Surrogate-model predictions

1. ordered crystalline InGaZnO$_4$ [P2/m], diffusion of interstitial P, charge state +1: ML-predicted r²SCAN migration barrier 1.15 eV
2. 3C-SiC [F-43m], vacancy-mediated N diffusion on the Si sublattice, charge state +2: surrogate r²SCAN migration barrier 6.62 eV
3. β-Ga$_2$O$_3$ [C2/m], diffusion of interstitial W, charge state +3: ML-estimated HSE migration barrier 1.66 eV
4. monoclinic HfO$_2$ [P2$_1$/c], diffusion of interstitial Al, charge state +1: ML-predicted HSE migration barrier 2.69 eV
5. zinc-blende AlAs [F-43m], vacancy-mediated Mo diffusion on the Al sublattice, charge state 0: ML-HSE migration barrier 2.16 eV
6. wurtzite BeO [P6$_3$mc], diffusion of interstitial Mo, charge state 0: surrogate r²SCAN migration barrier 1.73 eV
7. rock-salt MgO [Fm-3m], diffusion of interstitial Bi, charge state +1: surrogate HSE migration barrier 1.11 eV
8. wurtzite ZnO [P6$_3$mc], diffusion of interstitial P, charge state +1: ML-estimated r²SCAN migration barrier 1.18 eV
9. tetragonal SrTiO$_3$ [I4/mcm], diffusion of interstitial Y, charge state +3: ML-estimated HSE migration barrier 1.64 eV
10. rhombohedral LiTaO$_3$ [R3c], diffusion of interstitial Pt, charge state +1: estimated HSE migration barrier 1.63 eV
11. GaP [F-43m], As migration by the interstitial mechanism, zinc-blende, charge +2: ML-estimated r²SCAN migration barrier 0.97 eV
12. zinc-blende InP [F-43m], vacancy-mediated Te diffusion on the P sublattice, charge state -2: surrogate r²SCAN migration barrier 2.6 eV
13. fluorite-type CaF$_2$ [Fm-3m], diffusion of interstitial Pt, charge state +1: ML-HSE migration barrier 1.69 eV
14. rock-salt TiN [Fm-3m], vacancy-mediated P diffusion on the Ti sublattice: estimated r²SCAN migration barrier 3.79 eV
15. hexagonal La$_2$O$_3$ [P-3m1], vacancy-mediated Nb diffusion on the La sublattice, charge state -1: ML-predicted r²SCAN migration barrier 2.12 eV
16. corundum Al$_2$O$_3$ [R-3c], vacancy-mediated Br diffusion on the O sublattice, charge state +1: ML-predicted r²SCAN migration barrier 4.69 eV
17. monoclinic ZrO$_2$ [P2$_1$/c], diffusion of interstitial As, charge state +3: estimated r²SCAN migration barrier 3.04 eV
18. zinc-blende ZnS [F-43m], diffusion of interstitial Co, charge state +3: surrogate r²SCAN migration barrier 1.04 eV
19. AlN [P63mc], Hf migration by the vacancy mechanism, wurtzite, on Al's site, paired with a vacancy of Al, charge -2: ML-HSE migration barrier 2.8 eV
20. GaSb [F-43m], Ge migration by the vacancy mechanism, zinc-blende, on Ga's site, paired with a vacancy of Ga, charge 0: ML-predicted r²SCAN migration barrier 1.61 eV
21. ordered zinc-blende InGaAs$_2$ [P-4m2], diffusion of interstitial Co, charge state 0: ML-r²SCAN migration barrier 0.26 eV
22. zinc-blende CdTe [F-43m], vacancy-mediated Sn diffusion on the Cd sublattice, charge state 0: estimated r²SCAN migration barrier 1.44 eV
23. bulk 2H-WS$_2$ [P6$_3$/mmc], diffusion of interstitial Sn, charge state 0: ML-estimated HSE migration barrier 1.18 eV
24. zinc-blende GaAs [F-43m], diffusion of interstitial Hf, charge state +1: ML-r²SCAN migration barrier 1.97 eV